Wherever a method is named below, the value is a machine-learned estimate of what it would give, not a calculation or measurement. Some random noise has been added.

For Ag(111) bonded to MgAl2O4(001) (spinel type) with H at a dose of 7.7e14 cm^-2 in between (remark: this method failed a lab check: a work of adhesion's change between two substrates), we find the ML-estimated r2SCAN+rVV10 work of separation (relaxed, with the impurity staying on whichever surface gives the lower energy) to be 0.5 J/m^2.
As for NiAl(110) bonded to V2C(111) (ζ-Fe2N type) with a sheet density of 9.0e14 Cl atoms per cm² in between (remark: this method has passed no lab check, and failed one on pairs that react), the relaxed separation work (lower of the values for leaving the impurity on the film or on the substrate) with ML-estimated r2SCAN+rVV10 comes out at 0.5 J/m^2.
The work of separation (relaxed, with the impurity staying on whichever surface gives the lower energy) that ML-estimated r2SCAN+rVV10 assigns to Cu(001) deposited over 12.6 atoms/nm² of Cl on B-terminated TiB2(0001) (aluminium diboride type) (remark: this method has passed no lab check, and failed one on pairs that react) is about 1.4 J/m^2.
The short answer is that the ML-estimated r2SCAN+rVV10 work of adhesion (energy per area to part the interface into relaxed surfaces, leaving the impurity where the energy is lower) for an overlayer of Cu(111) on Ta2C(01-12) (anti-CdI2 type) with S impurities at 5.9e14 cm⁻² at the buried interface (remark: this method has passed no lab check, and failed one on pairs that react) is 1.25 J/m^2.
Estimated separation energy per unit area (after relaxation, impurity kept on the side that minimizes the energy) for Cu(111) in contact with NaTaO3(010) (orthorhombic perovskite type) across an interface containing N impurities at 1.3e15 cm⁻² (remark: this method failed a lab check: a work of adhesion's change between two substrates) (ML-estimated r2SCAN+rVV10): 0.2 J/m^2.
The ML-estimated r2SCAN prediction for the film-substrate work of separation (including relaxation, with the impurity remaining on the surface where it is more stable) of an overlayer of CuPd(110) on YF3(001) (β-YF3 type) with 4.6e14 B atoms per square centimetre at the buried interface (remark: not checked against measurements) is 0.4 J/m^2.
For the interface between Ir(111) and OsB2(210) (ruthenium diboride type) containing S at 1/2 monolayer coverage (remark: this method has passed no lab check, and failed one on pairs that react), the separation energy per unit area (after relaxation, impurity kept on the side that minimizes the energy) expected from ML-estimated r2SCAN+rVV10 is about 1.3 J/m^2.
With the ML-estimated r2SCAN functional, the work of separation for the In(101)/WSi2(001) (molybdenum disilicide type) interface with Cl at a coverage of 1/3 ML (remark: not checked against measurements) works out to 0.47 J/m^2.
ML-estimated r2SCAN predicts the separation energy per unit area (after relaxation, impurity kept on the side that minimizes the energy) for Ir(111)/Ti-terminated Ti2AlN(0001) (211 MAX type) with N impurities at 9.3e14 cm⁻² between film and substrate (remark: not checked against measurements) to be about 1.27 J/m^2.
The predicted work of separation (relaxed separated slabs minus the joined interface, per unit area, with the impurity on its preferred side) for an interface holding 0.38 ML of Cl between Ca(001) and ReB2(11-20) (rhenium diboride type) (remark: not checked against measurements), using ML-estimated r2SCAN, is 2.38 J/m^2.
For W(110) deposited over Cl at an areal density of 2.8 nm^-2 on La2SiO5(-101) (X1 oxyorthosilicate type) (remark: this method failed a lab check: a work of adhesion's change between two substrates), the ML-estimated r2SCAN+rVV10 relaxed separation work is 0.5 J/m^2.
The predicted work of separation (relaxed separated slabs minus the joined interface, per unit area, with the impurity on its preferred side) for the Au(001)/HfGeO4(001) (scheelite type) junction incorporating H at 6.8 atoms per nm² (remark: this method failed a lab check: a work of adhesion's change between two substrates), using ML-estimated r2SCAN+rVV10, is 0.45 J/m^2.
The ML-estimated r2SCAN functional places the relaxed film-substrate work of separation for Au(111)/B-terminated ReB2(0001) (rhenium diboride type) with Cl at a coverage of 0.86 ML between film and substrate (remark: not checked against measurements) at about 0.6 J/m^2.
